Approximate values from a learned model for known or invented materials (not first-principles results)

[ML-r2SCAN] tetragonal HOY (P4/nmm), 300 K: isotopically pure lattice thermal conductivity = 15.9 W/mK
[ML-r2SCAN+rVV10] Tl4BiF7 (C2/m): formation energy per atom = -2.10 eV/atom
[ML-r2SCAN+rVV10] 1L MoSSe (S side down) supported on Al(110): rigid work of separation = 0.75 J m-2
[ML-r2SCAN] orthorhombic Cu₆Mg₅Zn (Immm): shear modulus = 40.2 GPa
[ML-r2SCAN] Pd with Ir in solid solution (600 K): ΔG_seg at grain boundaries = -0.14 eV
[ML-r2SCAN+rVV10] SiBOxNy glass (Si:B = 80:20, O:N = 82:18) (remark: a learned potential made the glass): ΔE_form = -2.48 eV/atom
[ML-r2SCAN+rVV10 with HSE06 band edges] interface between Ag(111) and LiTaO₃(11−20): electron injection barrier = 1.24 eV
[an ML model of a learned potential] amorphous Si70Ti30 oxide: mass density = 2.53 g/cm³